Approximate values: calculated results with some random noise added.

The energy of the lowest-lying structure found with net charge +1 and pair distance 5.68 Å, referenced to the closest pair for As on Ge's site next to Sn on Ge's site in diamond-cubic Ge (Fd-3m), according to approximate r²SCAN, is about 0.21 eV.
The table lists the approximate r²SCAN energy of the lowest-lying structure found with net charge 0 and pair distance 4.16 Å, referenced to the closest pair for nitrogen on the oxygen site complexed with tantalum on the hafnium site in polar orthorhombic hafnium oxide (Pca2₁) as about 0.6 eV.
Method: approximate r²SCAN; property: energy of the lowest-lying structure found with net charge +2 and pair distance 4.03 Å, referenced to the closest pair; structure: fluorine on the oxygen site complexed with fluorine on the oxygen site in hafnon (hafnium silicate); value: about -0.03 eV.
The approximate r²SCAN value of the energy of the lowest-lying structure found with net charge 0 and pair distance 4.4 Å, referenced to the closest pair for phosphorus on the carbon site complexed with scandium on the silicon site in 4H-silicon carbide (P6₃mc) is 0.3 eV.
The approximate r²SCAN functional places the energy of the lowest-lying structure found with net charge +1 and pair distance 3.53 Å, referenced to the closest pair for sulfur on the oxygen site complexed with titanium on the gallium site in β-gallium oxide at about -0.5 eV.
For a system consisting of C on O's site next to Ca on Zr's site in monoclinic ZrO2 (P21/c), the approximate r²SCAN energy of the lowest-lying structure found with net charge -4 and pair distance 4.4 Å, referenced to the closest pair is about -0.66 eV.
At the approximate r²SCAN level, the energy of the lowest-lying structure found with net charge 0 and pair distance 3.79 Å, referenced to the closest pair for fluorine on the oxygen site complexed with lithium on the zinc site in ZnO (zinc oxide) is 0.5 eV.
As for Mg on Hf's site next to N on O's site in monoclinic HfO2 (P21/c), the energy of the lowest-lying structure found with net charge -3 and pair distance 3.84 Å, referenced to the closest pair with approximate r²SCAN comes out at -0.4 eV.
The energy of the lowest-lying structure found with net charge +3 and pair distance 3.79 Å, referenced to the closest pair that approximate r²SCAN assigns to indium on the zinc site complexed with a missing oxygen atom in ZnO (zinc oxide) is -0.6 eV.
If approximate r²SCAN is used for carbon on the oxygen site complexed with scandium on the zirconium site in monoclinic zirconia (P2₁/c), the resulting energy of the lowest-lying structure found with net charge -3 and pair distance 4.27 Å, referenced to the closest pair is -0.2 eV.
Within the approximate r²SCAN approximation, the energy of the lowest-lying structure found with net charge +2 and pair distance 3.85 Å, referenced to the closest pair for substitutional antimony complexed with substitutional antimony in Si (silicon) takes the value about -0.12 eV.
Here the energy of the lowest-lying structure found with net charge 0 and pair distance 4.53 Å, referenced to the closest pair for fluorine on the oxygen site complexed with yttrium on the hafnium site in HfSiO₄ (hafnium silicate) (I4₁/amd) is given by approximate r²SCAN as 0.00 eV.
The entry for magnesium on the aluminum site complexed with sulfur on the nitrogen site in AlN (aluminum nitride) records the approximate r²SCAN energy of the lowest-lying structure found with net charge 0 and pair distance 4.37 Å, referenced to the closest pair as 0.4 eV.
The entry for carbon on the oxygen site complexed with strontium on the hafnium site in ferroelectric orthorhombic hafnium oxide records the approximate r²SCAN energy of the lowest-lying structure found with net charge -4 and pair distance 4.59 Å, referenced to the closest pair as -0.96 eV.
[approximate r²SCAN] The energy of the lowest-lying structure found with net charge -2 and pair distance 4.9 Å, referenced to the closest pair for oxygen on the phosphorus site complexed with a missing indium atom in InP (indium phosphide) (remark: O_P–v_In can rearrange into a lower defect) is about 1.31 eV.
With the approximate r²SCAN functional, the energy of the lowest-lying structure found with net charge -3 and pair distance 4.76 Å, referenced to the closest pair for tantalum on the tin site complexed with a missing tin atom in cassiterite (tin dioxide) (remark: Ta_Sn–v_Sn can rearrange into a lower defect) works out to 1.8 eV.
